the manganese scandium tantalum fluoride MnScTaF6 (No. 163) was studied in ML-r2SCAN+U, where its widest phonon gap equals 14 cm-1. Within ML-r2SCAN, AgHF2 (No. 166) is found to have a widest phonon gap of 1012 cm-1. Lu6AlFe2BS14 (No. 173) was studied in ML-r2SCAN, where its widest phonon gap equals 174 cm-1. Within ML-r2SCAN, MgSn (Pnma) is found to have a widest phonon gap of 13 cm-1. HfH2Se (R3m) was studied in ML-r2SCAN+rVV10, where its widest phonon gap equals 510 cm-1. the zinc gold fluoride ZnAu2F8 (No. 14) was studied in ML-r2SCAN, where its widest phonon gap equals 149 cm-1. Within ML-r2SCAN, the lanthanum palladium arsenide LaPdAs (No. 109) is found to have a widest phonon gap of 21 cm-1. Within ML-r2SCAN, Al2ZnFe6As2O7 (No. 2) is found to have a widest phonon gap of 49 cm-1. Within ML-r2SCAN, Ca3(CO3)2(OH)2 (No. 19) is found to have a widest phonon gap of 1751 cm-1. Within ML-r2SCAN+rVV10, BaSrPBr (No. 40) is found to have a widest phonon gap of 17 cm-1. Ca2Si5N8 (No. 9) was studied in ML-r2SCAN, where its widest phonon gap equals 11 cm-1. Within ML-r2SCAN+U, Sc2AlPO6 (No. 146) is found to have a widest phonon gap of 30 cm-1. Mg6Sb4As2O21 (No. 147) was studied in ML-r2SCAN, where its widest phonon gap equals 12 cm-1. Within ML-r2SCAN, Ra2HfO4 (I4/mmm) is found to have a widest phonon gap of 33 cm-1. Within ML-r2SCAN+rVV10, CaGa2Te4 (Cccm) is found to have a widest phonon gap of 15 cm-1. Within ML-r2SCAN+rVV10, Ba4VGaBi2O2 (P-1) is found to have a widest phonon gap of 207 cm-1. Within ML-r2SCAN, Ni4Sn3BiTe3N (No. 35) is found to have a widest phonon gap of 183 cm-1. GaIr (I4/mmm) was studied in ML-r2SCAN, where its widest phonon gap equals 0 cm-1. Within ML-r2SCAN, the radium calcium tungsten oxide Ra2CaWO6 (No. 12) is found to have a widest phonon gap of 111 cm-1. the lanthanum tantalum tin oxide LaTaSn3O10 (No. 166) was studied in ML-r2SCAN, where its widest phonon gap equals 28 cm-1. Within ML-r2SCAN, the scandium boride ScB12 (No. 225) is found to have a widest phonon gap of 35 cm-1. Within ML-r2SCAN+U+rVV10, Rb6VCl8 (I-4m2) is found to have a widest phonon gap of 24 cm-1. Within ML-r2SCAN+U, AlVI6 (R-3) is found to have a widest phonon gap of 57 cm-1. Within ML-r2SCAN, Na3Mg3Ga9Co2W3O30 (No. 4) is found to have a widest phonon gap of 26 cm-1. K3SnNF12 (No. 149) was studied in ML-r2SCAN, where its widest phonon gap equals 267 cm-1. Ir2MnGa (Fm-3m) was studied in ML-r2SCAN, where its widest phonon gap equals 8 cm-1. Sr3Co2RuO9 (Cm) was studied in ML-r2SCAN+U, where its widest phonon gap equals 28 cm-1. Within ML-r2SCAN, Ca3LaZnIn2Au3 (P4/mbm) is found to have a widest phonon gap of 9 cm-1. Within ML-r2SCAN, Zr3OCu (No. 148) is found to have a widest phonon gap of 128 cm-1. the copper tungsten oxide CuWO4 (No. 62) was studied in ML-r2SCAN, where its widest phonon gap equals 73 cm-1. the sodium yttrium silver fluoride Na3YAg7F15 (No. 2) was studied in ML-r2SCAN, where its widest phonon gap equals 11 cm-1. Na2Cd2CoPdO8 (Imma) was studied in ML-r2SCAN+U, where its widest phonon gap equals 11 cm-1.